Machine-learning estimates, not calculations

film of cubic Na(110) on trigonal La2O2S(0001) by estimated r2SCAN+rVV10 (remark: this method failed a lab check: work of separation) => work of separation 0.39 J/m²
Sr(001) bonded to Al2O3(01−12) (corundum structure) by estimated r2SCAN+rVV10 (remark: this method failed a lab check: a work of adhesion's change between two substrates) => work of separation 0.87 J/m²
film of hexagonal Be(0001) on cubic Li3Sb(111) by estimated r2SCAN+rVV10 (remark: this method failed a lab check: work of separation) => work of separation 1.05 J/m²
film of cubic MgO(100) on orthorhombic K2PtS2(011) by estimated r2SCAN+rVV10 => work of separation 0.4 J/m²
Ba(110) bonded to Ni2B(112) (CuAl2 structure) by estimated r2SCAN+rVV10 (remark: this method has passed no lab check, and failed one on pairs that react) => work of separation 2.51 J/m²
film of TiSi2(010) [Cmcm] on rhombohedral AlF3(01-12) by estimated r2SCAN+rVV10 (remark: this method failed a lab check: work of separation) => work of separation 0.83 J/m²
P6/mmm ScB2(0001) on P63/mmc MnAs(10-10) by estimated r2SCAN+rVV10 => work of separation 2.86 J/m²
R-3 TiNb3O6(10-11) on Cmcm AgCuS(010) by estimated r2SCAN+rVV10 => work of separation 0.64 J/m²
Pm-3m MgPd(110) on Fd-3m Ca2Nb2O7(110) by estimated r2SCAN+rVV10 (remark: this method failed a lab check: work of separation) => work of separation 0.83 J/m²
film of cubic Pb(110) on hexagonal HfB2(10-11) by estimated r2SCAN+rVV10 => work of separation 1.51 J/m²
Be(0001) bonded to MoB(110) (α-MoB structure) by estimated r2SCAN+rVV10 (remark: this method has passed no lab check, and failed one on pairs that react) => work of separation 3.33 J/m²
Fm-3m HfO2(111) on R-3c GaF3(0001) by estimated r2SCAN+rVV10 => work of separation 1.31 J/m²